Estimated by a model fitted to DFT

| crystal | space group | case | functional | remark | result |
|---|---|---|---|---|---|
| HfZrO4 | Pc | V_Zr-V_Zr complex, an ordered alloy | estimated HSE06 | shallow levels aren't counted | -6/-8 level, VBM-referenced 2.58 eV |
| monoclinic HfO2 | - | Y at a Hf site next to a Fe_i interstitial | estimated HSE06 | shallow levels aren't counted | transition level above valence band (-1/-2) 5.59 eV |